Approximate values from a learned model for possibly hypothetical materials.

[ML-RPBE] BaHfP2 (space group R-3m), (10-17) surface: C adsorption energy (RPBE) = 3.33 eV
[ML-r²SCAN+U] triclinic Sr9Li4Ca3Ru4O24 (space group P-1): bulk modulus K = 108 GPa
[an ML model of a dielectric-dependent hybrid + spin-orbit coupling] NaTa0.5Sb0.5O3/NaSbO3 on a (001) Ba0.5Sr0.5TiO3 substrate (remark: this method failed a lab check): conduction band offset (NaSbO3 relative to NaTa0.5Sb0.5O3) = -2.16 eV
[ML-r²SCAN and r²SCAN+rVV10] orthorhombic MnZnCd3Hg3Se8 (space group Pmn2_1): static ε_r = 13.5
[ML-r²SCAN+rVV10 with HSE06 band edges] I4/mmm Pt2Si(112) on R-3m B(01-12) (remark: this method failed a lab check): electron injection barrier = 1.61 eV
[ML-r²SCAN+rVV10 with HSE06 band edges] cubic RuAl (110)/orthorhombic LaGaO3 (001) (remark: this method failed a lab check): electron injection barrier = 1.99 eV
[ML-r2SCAN] Ca3(SbO3)P (space group P63/mmc): G = 39.2 GPa
[ML-r²SCAN+rVV10] orthorhombic BSeCl(1 0 0) (space group Pnma): surface energy = 0.14 J/m²
[ML-HSE06 + spin-orbit coupling] Hg0.5Mg0.5Te/CdS0.25Te0.75 on CdTe(001) (remark: this method failed a lab check): conduction band offset (CdS0.25Te0.75 relative to Hg0.5Mg0.5Te) = -0.10 eV
[ML-r²SCAN+rVV10 with HSE06 band edges] orthorhombic NiGe (011)/tetragonal FeF2 (001) (remark: this method failed a lab check): electron injection barrier = 2.11 eV
[ML-HSE06] tetragonal HfZrS4O2 (space group P4_12_12): predicted E_g = 2.17 eV
[ML-r²SCAN+rVV10] amorphous Ge65Ga22As13 oxide (remark: a learned potential made the glass): density = 3.95 g/cm3